Surrogate-model predictions

Ga on Si's site next to interstitial Be in zinc-blende SiGe in F-43m (an ordered alloy) was studied in ML-DFT-HSE06, where its E<sub>b</sub> (energy cost of separating the pair) for neutral pair from neutral constituents equals 0.67 eV.

Si on Mo's site next to interstitial H in 2H-MoS2 in P63/mmc was studied in estimated DFT-HSE06, where its E<sub>b</sub> (energy cost of separating the pair) for (Si<sub>Mo</sub>-H<sub>i</sub>)<sup>-</sup> formed from Si<sub>Mo</sub><sup>2-</sup> + H<sub>i</sub><sup>+</sup> equals 1.93 eV.

Within estimated DFT-HSE06, the C<sub>O</sub>-Sr<sub>Hf</sub> complex in ordered Hf<sub>0.5</sub>Zr<sub>0.5</sub>O<sub>2</sub> in Pc, no. 7 (alloy in an ordered configuration) is found to have an E<sub>b</sub> (energy cost of separating the pair) for (C<sub>O</sub>-Sr<sub>Hf</sub>)<sup>2-</sup> formed from C<sub>O</sub><sup>0</sup> + Sr<sub>Hf</sub><sup>2-</sup> of 0.5 eV.

Within ML-predicted DFT-HSE06, the Al<sub>In</sub>-Be<sub>In</sub> complex in zinc-blende InP in F-43m, no. 216 is found to have an E<sub>b</sub> (energy cost of separating the pair) for (Al<sub>In</sub>-Be<sub>In</sub>)<sup>-</sup> formed from Al<sub>In</sub><sup>0</sup> + Be<sub>In</sub><sup>-</sup> of -0.06 eV.

Within estimated DFT-HSE06, Ag on Si's site next to interstitial N in diamond cubic Si in Fd-3m is found to have an E<sub>b</sub> (energy cost of separating the pair) for (Ag<sub>Si</sub>-N<sub>i</sub>)<sup>0</sup> formed from Ag<sub>Si</sub><sup>0</sup> + N<sub>i</sub><sup>0</sup> of 1.45 eV.

Cl on As's site next to interstitial H in cubic BAs in F-43m was studied in surrogate DFT-HSE06 (remark: shallow levels aren't counted), where its (+/0) thermodynamic transition level above the valence band edge equals 1.24 eV.

V<sub>O</sub>-mediated Br<sub>O</sub> diffusion in rock-salt MgO (+1 charge state) was studied in ML-estimated DFT-r2SCAN, where its migration barrier equals 4.55 eV.

Diffusion of interstitial Re in bixbyite In<sub>2</sub>O<sub>3</sub> (+2 charge state) was studied in ML-estimated DFT-HSE06, where its migration barrier equals 1.7 eV.

The B<sub>Si</sub>-C<sub>i</sub> complex in β-Si<sub>3</sub>N<sub>4</sub> in P6<sub>3</sub>/m, no. 176 was studied in ML-estimated DFT-HSE06 (remark: shallow levels aren't counted), where its (+/0) thermodynamic transition level above the valence band edge equals 2.24 eV.

Al on Zn's site next to Zr on Zn's site in wurtzite ZnO in P63mc was studied in estimated DFT-HSE06, where its E<sub>b</sub> (energy cost of separating the pair) for (Al<sub>Zn</sub>-Zr<sub>Zn</sub>)<sup>3+</sup> formed from Al<sub>Zn</sub><sup>+</sup> + Zr<sub>Zn</sub><sup>2+</sup> equals -0.87 eV.

Within ML-DFT-HSE06, a Ce antisite on the O site next to substitutional Mn on the Ce site in ceria (CeO2) in Fm-3m is found to have an E<sub>b</sub> (energy cost of separating the pair) for (Ce<sub>O</sub>-Mn<sub>Ce</sub>)<sup>7+</sup> formed from Ce<sub>O</sub><sup>6+</sup> + Mn<sub>Ce</sub><sup>+</sup> of 1.58 eV.

The Nb<sub>Hf</sub>-F<sub>i</sub> complex in m-HfO<sub>2</sub> was studied in estimated DFT-HSE06, where its E<sub>b</sub> (energy cost of separating the pair) for (Nb<sub>Hf</sub>-F<sub>i</sub>)<sup>+</sup> formed from Nb<sub>Hf</sub><sup>+</sup> + F<sub>i</sub><sup>0</sup> equals -0.02 eV.

Ca on Zn's site next to Cl on Te's site in ZnTe in F-43m was studied in estimated DFT-HSE06, where its E<sub>b</sub> (energy cost of separating the pair) for (Ca<sub>Zn</sub>-Cl<sub>Te</sub>)<sup>+</sup> formed from Ca<sub>Zn</sub><sup>0</sup> + Cl<sub>Te</sub><sup>+</sup> equals 0.52 eV.

The Be<sub>Al</sub>-Te<sub>N</sub> complex in wurtzite AlN was studied in ML-DFT-HSE06 (remark: shallow levels aren't counted), where its (+/0) thermodynamic transition level above the valence band edge equals 1.41 eV.

Within ML-predicted DFT-r2SCAN, diffusion of interstitial Te in tetragonal SrTiO<sub>3</sub> (neutral) is found to have a migration barrier of 1.19 eV.

Within estimated DFT-r2SCAN, Mo migration by the interstitial mechanism in TiO2 in P42/mnm (rutile, charge +4) is found to have a migration barrier of 1.61 eV.